Approximate values from a learned model for known or invented materials (not calculations):

[ML-r²SCAN+rVV10] Ge2O7Pb2Rb2 (space group P-3m1): bulk modulus K = 46.4 GPa